At the ML-HSE06 level, AlCsRb₂F₆ in C2/m, monoclinic shows a predicted band gap Eg of 8.56 eV.

According to ML-r2SCAN, Mn₃Ho₃LaBa₆S₁₇ in P2₁/c, monoclinic (at 300 K) has a lattice thermal conductivity κ_pure of isotopically pure material of 0.97 W/mK.

According to ML-r2SCAN, ZrSr₄O₆ in R3̄c, rhombohedral has a bulk modulus B0 of 93 GPa.

At the ML-HSE06 level, HgHf₂Y₄Ca₂O₁₄ in P2, monoclinic shows a predicted band gap Eg of 2.43 eV.

At the ML-r2SCAN level, the (120) surface of Ni4Rh in I4/m shows a workfunction of 4.53 eV.

At the ML-r2SCAN with HSE06's shift level, a-Si₀.₄₁Hf₀.₃₉Ca₀.₂O₁.₈ (remark: a learned potential made the glass; this method failed a lab check) shows a predicted band gap energy by the Tauc method of 6.05 eV.

According to ML-r2SCAN+rVV10, ZrS₃ monolayer contacted by HfN (100) has a work of separation without relaxation of 3.63 J m⁻².

At the ML model of the study of adsorption in HSE06+D4 (starting from r2SCAN+rVV10's structures) level, the (110) surface of BaMn2SbP in I4mm shows an adsorption energy ΔE_O calculated with HSE06+D4 of -0.44 eV.

According to ML-HSE06, cesium aluminum tungstate in P3̄m1, trigonal has an ion-clamped dielectric constant of 2.68.

At the ML-r2SCAN level, Bi₃SbO₇ in P1̄, triclinic shows a predicted band gap Eg of 2.81 eV.

At the ML-r2SCAN level, Sn₂Ag₁₄Se₉ in P1̄, triclinic (at 300 K) shows a lattice thermal conductivity κ_pure of isotopically pure material of 0.279 W/mK.

At the ML-r2SCAN+rVV10 level, GeSiAs₂ in R3m, rhombohedral shows an effective mass of electrons of 0.29 m_e.

At the ML-evGW0 level, Zn2PbSe4 in I-4 shows a predicted band gap Eg of 1.28 eV.

According to ML-r2SCAN+rVV10 with HSE06 band edges, a P4/mbm Mo₃B₂ (110)/P4₂/nmc HfO₂ (100) Schottky contact (remark: this method failed a lab check) has a ΦBn of 2.19 eV.

At the ML-r2SCAN level, Co₀.₈₃Mo₀.₀₇Ta₀.₀₆C₀.₀₄ amorphous alloy (remark: a learned potential made the glass) shows a mass density ρm of 9.74 g/cm³.

According to ML-r2SCAN+rVV10 with HSE06 band edges, R3̄m MgB₉N (0001) deposited on Pnma Ba₃GeO (010) has a valence band offset of the film with respect to the substrate of -1.32 eV.